Machine-learning estimates for possibly hypothetical materials.

According to ML-DFT (r2SCAN), Sr2V4S3O9 (space group P-1) has a static dielectric constant of 14.6. At the ML-hybrid DFT (HSE06) level, H₉C₁₁NClO₃ (space group P2₁/c) shows a predicted band-gap energy of 3.05 eV. According to ML-r²SCAN with HSE06 band edges, an Ag₃Sn contact on 6H-SiC(0001̄) (remark: this method failed a lab check) has an electron Schottky barrier of 2.40 eV. At the ML-DFT (r2SCAN) level, a-BiBON (24.2 at.% Bi, 20.6 at.% B, 30.9 at.% O and 24.3 at.% N) (remark: a learned potential made the glass) shows a static relative permittivity of 19.3.